{"formula": "amorphous Sn64In19Ga17 oxide", "xc": "ML-r²SCAN+rVV10", "remark": "a learned potential made the glass", "modulus of elasticity in tension [GPa]": 126}
{"formula": "Nb-Ta-O glass (cation ratio Nb:Ta = 52:48)", "xc": "ML-r²SCAN+rVV10", "remark": "a learned potential made the glass", "modulus of elasticity in tension [GPa]": 75}
{"formula": "amorphous Si38Cr34Al28 oxide", "xc": "ML-r²SCAN+rVV10", "remark": "a learned potential made the glass", "modulus of elasticity in tension [GPa]": 64}
{"formula": "amorphous Hf52Ge37Ga11 oxide", "xc": "ML-r²SCAN+rVV10", "remark": "a learned potential made the glass", "modulus of elasticity in tension [GPa]": 110}
{"formula": "amorphous P88B6Fe6", "xc": "ML-r2SCAN", "remark": "a learned potential made the glass; the modulus is about 15% above a fully relaxed glass's", "modulus of elasticity in tension [GPa]": 65}
{"formula": "amorphous Si40Ge27Zr18B15 oxide", "xc": "ML-r²SCAN+rVV10", "remark": "a learned potential made the glass", "modulus of elasticity in tension [GPa]": 56}
{"formula": "glassy Ta-B-W (37 at.% B and 13 at.% W, balance Ta)", "xc": "ML-r2SCAN", "remark": "a learned potential made the glass; the modulus is about 15% above a fully relaxed glass's", "modulus of elasticity in tension [GPa]": 271}
{"formula": "Zr-Y-O glass (cation ratio Zr:Y = 90:10)", "xc": "ML-r²SCAN+rVV10", "remark": "a learned potential made the glass", "modulus of elasticity in tension [GPa]": 138}
{"formula": "zinc indium aluminum oxide glass (Zn0.41In0.34Al0.25O1.295)", "xc": "ML-r²SCAN+rVV10", "remark": "a learned potential made the glass", "modulus of elasticity in tension [GPa]": 105}
{"formula": "Te-Si-Ti-O glass (cation ratio Te:Si:Ti = 57:36:7)", "xc": "ML-r²SCAN+rVV10", "remark": "a learned potential made the glass", "modulus of elasticity in tension [GPa]": 53}
{"formula": "silicon zirconium aluminum oxide glass (Si0.6Zr0.21Al0.19O1.905)", "xc": "ML-r²SCAN+rVV10", "remark": "a learned potential made the glass", "modulus of elasticity in tension [GPa]": 78}
{"formula": "zinc aluminum magnesium gallium oxide glass (Zn0.51Al0.22Mg0.17Ga0.1O1.16)", "xc": "ML-r²SCAN+rVV10", "remark": "a learned potential made the glass", "modulus of elasticity in tension [GPa]": 104}
{"formula": "Si-doped ZrO2 glass (24 cation % Si)", "xc": "ML-r²SCAN+rVV10", "remark": "a learned potential made the glass", "modulus of elasticity in tension [GPa]": 119}
{"formula": "SiTiBLaON glass (22.4 at.% Si, 10 at.% Ti, 3.1 at.% B, 3.1 at.% La, 36.2 at.% O and 25.2 at.% N)", "xc": "ML-r²SCAN+rVV10", "remark": "a learned potential made the glass", "modulus of elasticity in tension [GPa]": 121}
{"formula": "O-Ti-Lu glass (13 at.% Ti and 8 at.% Lu, balance O)", "xc": "ML-r2SCAN", "remark": "a learned potential made the glass; the modulus is about 15% above a fully relaxed glass's", "modulus of elasticity in tension [GPa]": 77}
{"formula": "TiYSiON glass (21 at.% Ti, 15.3 at.% Y, 1.9 at.% Si, 48.2 at.% O and 13.6 at.% N)", "xc": "ML-r²SCAN+rVV10", "remark": "a learned potential made the glass", "modulus of elasticity in tension [GPa]": 127}
{"formula": "amorphous H49B19N20C12 at 1.810 g/cm³", "xc": "ML-r²SCAN+rVV10", "remark": "a learned potential made the glass", "modulus of elasticity in tension [GPa]": 100}
{"formula": "glassy Zr-Au-Cu (24 at.% Au and 9 at.% Cu, balance Zr)", "xc": "ML-r2SCAN", "remark": "a learned potential made the glass; the modulus is about 15% above a fully relaxed glass's", "modulus of elasticity in tension [GPa]": 74}
{"formula": "SiAlLaON glass (20.7 at.% Si, 19.5 at.% Al, 1.2 at.% La, 30.4 at.% O and 28.1 at.% N)", "xc": "ML-r²SCAN+rVV10", "remark": "a learned potential made the glass", "modulus of elasticity in tension [GPa]": 174}
{"formula": "amorphous Ti93N7 oxynitride with 33% N", "xc": "ML-r²SCAN+rVV10", "remark": "a learned potential made the glass", "modulus of elasticity in tension [GPa]": 150}
{"formula": "BBiAlON glass (18.2 at.% B, 17.3 at.% Bi, 10 at.% Al, 27.3 at.% O and 27.3 at.% N)", "xc": "ML-r²SCAN+rVV10", "remark": "a learned potential made the glass", "modulus of elasticity in tension [GPa]": 69}
{"formula": "aluminum tantalum lanthanum oxide glass (Al0.39Ta0.35La0.26O1.85)", "xc": "ML-r²SCAN+rVV10", "remark": "a learned potential made the glass", "modulus of elasticity in tension [GPa]": 100}
{"formula": "Zr-Ta-O glass (cation ratio Zr:Ta = 87:13)", "xc": "ML-r²SCAN+rVV10", "remark": "a learned potential made the glass", "modulus of elasticity in tension [GPa]": 135}
{"formula": "glassy Fe-Co-Ba-P (20 at.% Co, 6 at.% Ba and 6 at.% P, balance Fe)", "xc": "ML-r2SCAN", "remark": "a learned potential made the glass; the modulus is about 15% above a fully relaxed glass's", "modulus of elasticity in tension [GPa]": 106}
{"formula": "Se-P-Ge glass (21 at.% P and 13 at.% Ge, balance Se)", "xc": "ML-r²SCAN+rVV10", "remark": "a learned potential made the glass", "modulus of elasticity in tension [GPa]": 15}
{"formula": "HfSiLaON glass (29.1 at.% Hf, 4.5 at.% Si, 3.7 at.% La, 42.6 at.% O and 20.1 at.% N)", "xc": "ML-r²SCAN+rVV10", "remark": "a learned potential made the glass", "modulus of elasticity in tension [GPa]": 142}
{"formula": "Te-Sb-Se-As glass (18 at.% Sb, 18 at.% Se and 6 at.% As, balance Te)", "xc": "ML-r²SCAN+rVV10", "remark": "a learned potential made the glass", "modulus of elasticity in tension [GPa]": 20}
{"formula": "aluminum tantalum silicon oxide glass (Al0.48Ta0.36Si0.16O1.94)", "xc": "ML-r²SCAN+rVV10", "remark": "a learned potential made the glass", "modulus of elasticity in tension [GPa]": 102}
{"formula": "glassy W-Ca (17 at.% Ca, balance W)", "xc": "ML-r2SCAN", "remark": "a learned potential made the glass; the modulus is about 15% above a fully relaxed glass's", "modulus of elasticity in tension [GPa]": 107}
{"formula": "zirconium germanium strontium oxide glass (Zr0.65Ge0.23Sr0.12O1.88)", "xc": "ML-r²SCAN+rVV10", "remark": "a learned potential made the glass", "modulus of elasticity in tension [GPa]": 108}
{"formula": "amorphous B10As90", "xc": "ML-r²SCAN+rVV10", "remark": "a learned potential made the glass", "modulus of elasticity in tension [GPa]": 34}
{"formula": "lanthanum titanium aluminum oxide glass (La0.52Ti0.28Al0.2O1.64)", "xc": "ML-r²SCAN+rVV10", "remark": "a learned potential made the glass", "modulus of elasticity in tension [GPa]": 93}